Surrogate-model predictions

Pnma Cr3C2(001) on I-42m Cu2CdSnTe4(001) by estimated r²SCAN+rVV10 (remark: this method failed a lab check: work of separation) => W_sep 2.12 J/m^2
C2/m Ga2O3(100) on Pbca PdSe2(001) by estimated r²SCAN+rVV10 => W_sep 0.45 J/m^2
Hf(10-11) on an Ag(100) substrate by estimated r²SCAN+rVV10 => W_sep 2.91 J/m^2
wurtzite CuI(10-10) on a Cu2ZnSiS4(010) substrate by estimated r²SCAN+rVV10 => W_sep 0.25 J/m^2